Q: What does ML-PBEsol give for TbHfTl6 (P4/mmm)?
A: The room-temperature resistivity is 26.7 μΩ-cm.

Q: What does ML-HSE06 on a learned potential's paths give for Zn vacancy hopping in Zn3Ta2O8 (Cmce) (ion charge: 2, path: the easiest)?
A: The Em is 0.60 eV.

Task: estimate the ML-r2SCAN+rVV10 with HSE06 band edges result for the Al(111)–Hf-terminated orthorhombic perovskite-structured SrHfO3(010) interface.
Answer: n-type barrier height 1.73 eV

Task: estimate the ML-r2SCAN+rVV10 result for a Zn(0001) contact to monolayer WSSe (S side down).
Answer: unrelaxed work of adhesion 0.45 J/m2

Q: What does ML-r2SCAN give for Cs2K2MnBeH8 (C2/c)?
A: The electron band mass is 1.52 m0.

Task: estimate the ML-r2SCAN+rVV10 result for KLiSe (P4/nmm).
Answer: B0 26.9 GPa

Q: What does ML-r2SCAN give for YPd5As (P4/mmm)?
A: The free-carrier plasma frequency is 3.17 eV.

Task: estimate the ML-r2SCAN result for the (201) surface plane of K3LiRhO4 (C2/c) (from the bulk band edges).
Answer: valence band maximum below the vacuum level 2.97 eV

Task: estimate the ML-r2SCAN result for CaFe2O4 (Pbcn) (at 300 K).
Answer: isotopically pure lattice thermal conductivity 5.4 W/mK

Task: estimate the ML model of a learned potential result for amorphous Ge15Sb33Te52.
Answer: specific mass 5.89 g/cm3

Task: estimate the ML-r2SCAN+rVV10 result for amorphous As45Te44Se11 (remark: a learned potential made the glass).
Answer: ΔE_form 0.10 eV atom⁻¹

Q: What does an ML model of a dielectric-dependent hybrid + spin-orbit coupling give for the LaScO3/Sr0.5Pb0.5Zr0.5Ti0.5O3 heterojunction on NaSbO3(001) (remark: this method failed a lab check)?
A: The Ec(Sr0.5Pb0.5Zr0.5Ti0.5O3) - Ec(LaScO3) is -1.99 eV.